Estimates for ideal, clean interfaces

Calculations on tetragonal CrO$_{2}$(101) on top of orthorhombic KCuO$_{2}$(010) with ML-r2SCAN+rVV10 (remark: this method failed a lab check: work of separation) yield a work of separation W$_{sep}$ of 0.67 J/m².

With ML-r2SCAN+rVV10, we obtain for P-1 HfZrO4(001) [baddeleyite (001)] on Pnma BaI2(100) a work of separation W$_{sep}$ of 0.71 J/m².

With ML-r2SCAN+rVV10, we obtain for CuPd(110) on B-ended ReB2(0001) (rhenium diboride structure) (remark: this method has passed no lab check, and failed one on pairs that react) a work of separation W$_{sep}$ of 2.99 J/m².

Calculations on hexagonal Re(0001) on top of B2 HoMg(110) with ML-r2SCAN+rVV10 yield a work of separation W$_{sep}$ of 3.41 J/m².

Calculations on hexagonal Co(10$\bar{1}$0) on top of monoclinic Ir$_{4}$Si$_{5}$(001) with ML-r2SCAN+rVV10 yield a work of separation W$_{sep}$ of 3.99 J/m².

Calculations on rhombohedral Pt$_{2}$Te$_{3}$(0001) on top of hexagonal AuSn(10$\bar{1}$1) with ML-r2SCAN+rVV10 yield a work of separation W$_{sep}$ of 0.7 J/m².

Calculations on B2 HoMg(110) on top of orthorhombic CoB(210) with ML-r2SCAN+rVV10 yield a work of separation W$_{sep}$ of 3.33 J/m².

With ML-r2SCAN+rVV10, we obtain for Ba(110)/RuO$_{2}$(100) (remark: this method has passed no lab check, and failed one on pairs that react) a work of separation W$_{sep}$ of 3.25 J/m².

With ML-r2SCAN+rVV10, we obtain for hexagonal Ru(0001) on top of hcp Tl(10$\bar{1}$0) a work of separation W$_{sep}$ of 2.38 J/m².

Calculations on R-3c AlF3(01-12) on I4/mmm Ba2HfS4(001) with ML-r2SCAN+rVV10 yield a work of separation W$_{sep}$ of 0.7 J/m².

With ML-r2SCAN+rVV10, we obtain for rhombohedral RbTmS$_{2}$(10$\bar{1}$4) on top of tetragonal RbN$_{3}$(112) a work of separation W$_{sep}$ of 0.42 J/m².

With ML-r2SCAN+rVV10, we obtain for I4/mcm Zr2Ni(110) on Fd-3m YNi2(111) a work of separation W$_{sep}$ of 4.27 J/m².

With ML-r2SCAN+rVV10, we obtain for tetragonal Sr$_{2}$Nb$_{5}$O$_{9}$(001) on top of cubic CoAl(110) a work of separation W$_{sep}$ of 1.96 J/m².

Calculations on cubic GaSb(100) on top of cubic LuNiSb(100) with ML-r2SCAN+rVV10 yield a work of separation W$_{sep}$ of 2.21 J/m².

Calculations on orthorhombic Bi$_{2}$GeO$_{5}$(100) on top of orthorhombic Ag$_{2}$O$_{3}$(010) with ML-r2SCAN+rVV10 yield a work of separation W$_{sep}$ of 1.79 J/m².

Calculations on Pt(111)/polar orthorhombic hafnia-structured ZrO$_{2}$(110) with ML-r2SCAN+rVV10 (remark: this method failed a lab check: a work of adhesion's change between two substrates) yield a work of separation W$_{sep}$ of 1.65 J/m².

Calculations on trigonal Ti$_{6}$O(10$\bar{1}$0) on top of rock-salt InTe(100) with ML-r2SCAN+rVV10 yield a work of separation W$_{sep}$ of 2.41 J/m².

With ML-r2SCAN+rVV10, we obtain for C2/m Ni3Sn4(100) on P63/mmc Pt2Si3(0001) a work of separation W$_{sep}$ of 2.78 J/m².

Calculations on F-43m BP(111)A on P63/mmc MoS2(0001) with ML-r2SCAN+rVV10 yield a work of separation W$_{sep}$ of 1.06 J/m².

Calculations on Al(001)/TiSi-terminated Ti$_{5}$Si$_{3}$(10$\bar{1}$1) with ML-r2SCAN+rVV10 (remark: this method has passed no lab check, and failed one on pairs that react) yield a work of separation W$_{sep}$ of 2.77 J/m².

With ML-r2SCAN+rVV10, we obtain for Cu(001)/corundum-structured In$_{2}$O$_{3}$(0001) (remark: this method failed a lab check: a work of adhesion's change between two substrates) a work of separation W$_{sep}$ of 1.42 J/m².

With ML-r2SCAN+rVV10, we obtain for cubic YPd$_{3}$(100) on top of tetragonal BaS$_{3}$(100) (remark: this method failed a lab check: work of separation) a work of separation W$_{sep}$ of 2.56 J/m².

Calculations on Mo(110) on O-ended PtCoO2(01−11) (delafossite structure) with ML-r2SCAN+rVV10 (remark: this method has passed no lab check, and failed one on pairs that react) yield a work of separation W$_{sep}$ of 3.81 J/m².

Calculations on fcc Rh(110) on top of tetragonal InGaAs$_{2}$(100) [zincblende (110)] with ML-r2SCAN+rVV10 (remark: this method failed a lab check: work of separation) yield a work of separation W$_{sep}$ of 3.39 J/m².

With ML-r2SCAN+rVV10, we obtain for cubic Pd$_{13}$Te$_{3}$(111) on top of rhombohedral MoB$_{2}$(10$\bar{1}$4) a work of separation W$_{sep}$ of 3.1 J/m².

With ML-r2SCAN+rVV10, we obtain for MoSi2-type TaNi$_{2}$(001) on top of trigonal Sc$_{2}$C(01$\bar{1}$1) a work of separation W$_{sep}$ of 3.68 J/m².

Calculations on orthorhombic Ag$_{2}$O$_{3}$(010) on top of tetragonal CaO$_{2}$(001) with ML-r2SCAN+rVV10 yield a work of separation W$_{sep}$ of 1.33 J/m².

With ML-r2SCAN+rVV10, we obtain for CuAu(101)/N-terminated Ta$_{2}$N(11$\bar{2}$1) (remark: this method has passed no lab check, and failed one on pairs that react) a work of separation W$_{sep}$ of 1.98 J/m².

With ML-r2SCAN+rVV10, we obtain for rhombohedral Ti$_{8}$C$_{5}$(0001) on top of rock-salt NdSb(100) a work of separation W$_{sep}$ of 2.28 J/m².

Calculations on hexagonal AlB$_{2}$(0001) on top of rhombohedral InSe(0001) with ML-r2SCAN+rVV10 (remark: this method failed a lab check: work of separation) yield a work of separation W$_{sep}$ of 0.35 J/m².

Calculations on R-3m PdCoO2(0001) on P21/m ZrS3(001) with ML-r2SCAN+rVV10 (remark: this method failed a lab check: work of separation) yield a work of separation W$_{sep}$ of 2.41 J/m².

With ML-r2SCAN+rVV10, we obtain for Sc(0001) on MoO2(100) (tugarinovite structure) (remark: this method has passed no lab check, and failed one on pairs that react) a work of separation W$_{sep}$ of 3.81 J/m².